ML-r²SCAN predicts that Au₄In₃Zn₂Sb (P3m1, No. 156) has a bulk modulus B0 of 83 GPa. ML-r²SCAN gives a pair of Pt_Ge and Ge_Pt antisite defects in HfPtGe (Pnma, No. 62) (charge: 0) a site-exchange energy for two neighboring atoms of 2.22 eV.